Rough figures, taken from calculations and perturbed at random

We ran approximate HSE06 on interstitial H in the first coordination shell of Ti occupying one Al site in α-Al2O3 and found that its fixed-charge binding energy (q = 0) is 2.29 eV.
We ran approximate HSE06 on the F_O-V_O pair in bixbyite Sc2O3 and found that its binding energy (positive if they attract) (F_O(+1) + v_O(+1) → F_O–v_O(+2)) is 0.18 eV.
We ran approximate HSE06 on the La_Zr substitutional defect paired with a single H interstitial at nearest-neighbour distance in monoclinic ZrO2 in P21/c (remark: the host may rearrange around La_Zr–H_i(+2); the host may rearrange around La_Zr(+1)) and found that its binding energy (attraction positive) for La_Zr(+1) + H_i(+1) → La_Zr–H_i(+2) is 0.02 eV.
When one B atom in place of a host Si atom next to substitutional Ga on the Si site in α-quartz SiO2 is calculated with approximate HSE06, the pair binding energy at total charge -2 is -1.29 eV.
When a complex of the P_Si substitutional defect and Be substituting for Si at nearest-neighbour separation in 4H-SiC in P63mc is calculated with approximate HSE06, the binding energy (positive if they attract) (Be_Si(-1) + P_Si(+1) → Be_Si–P_Si(0)) is 0.55 eV.
When the C_S substitutional defect adjacent to the F_S substitutional defect in molybdenite (MoS2) in P63/mmc is calculated with approximate HSE06, the stabilization energy of the pair in C_S(-1) + F_S(0) → C_S–F_S(-1) is 0.69 eV.
When the 1NN complex of an empty O lattice site with a single Zr atom replacing La in hexagonal La2O3 in P-3m1 is calculated with approximate HSE06 (remark: a level of Zr_La(0) may be missing), the binding energy (positive if they attract) (between neutral defects) is 0.22 eV.
When the V_C defect and one Be atom in place of a host C atom side by side in diamond (C) is calculated with approximate HSE06 (remark: Be_C–v_C(-3) may not be converged), the binding energy (positive if they attract) (Be_C(-2) + v_C(-1) → Be_C–v_C(-3)) is 1.22 eV.
We ran approximate HSE06 on the V_Ge-H_i complex in quartz-type GeO2 (remark: v_Ge–H_i(+1) can rearrange into a lower defect; v_Ge–H_i can rearrange into a lower defect; v_Ge can rearrange into a lower defect) and found that its binding energy of the +1 complex is 1.69 eV.
When a V_Hf vacancy paired with a missing oxygen atom in polar orthorhombic HfO2 is calculated with approximate HSE06 (remark: v_Hf(-4) may not be converged; v_Hf can rearrange into a lower defect), the binding energy of the pair in charge state -2 is 2.93 eV.
When a complex of substitutional In on the Si sublattice and S at a Si site in diamond cubic Si is calculated with approximate HSE06, the charge-conserving binding energy for In_Si(-1) + S_Si(+2) → In_Si–S_Si(+1) is 2.12 eV.
When the K_Sn substitutional defect in the first coordination shell of K at a site normally held by Sn in alpha-SnO in P4/nmm is calculated with approximate HSE06, the binding energy (positive if they attract) (Fermi level at the conduction band's bottom) is -0.1 eV.
When a complex of Sc on the Ga site and a missing Ga atom in wurtzite GaN in P63mc is calculated with approximate HSE06 (remark: Sc_Ga–v_Ga can rearrange into a lower defect), the charge-neutral pair binding energy is 0.45 eV.
We ran approximate HSE06 on an extra, interstitial H atom paired with a H atom at an interstitial site in rhombohedral LaAlO3 and found that its energy lowering upon pairing, H_i(+1) + H_i(+1) → H_i–H_i(+2) is 0.39 eV.
We ran approximate HSE06 on one Si atom in place of a host Y atom and interstitial O on neighbouring sites in bixbyite Y2O3 and found that its binding energy with the Fermi level at mid-gap is 1.14 eV.
When La in place of one Hf atom beside a F atom occupying an O site in HfSiO4 in I41/amd is calculated with approximate HSE06 (remark: the host may rearrange around F_O–La_Hf(-2); the host may rearrange around F_O(-1)), the energy released by the reaction F_O(-1) + La_Hf(-1) → F_O–La_Hf(-2) is -0.14 eV.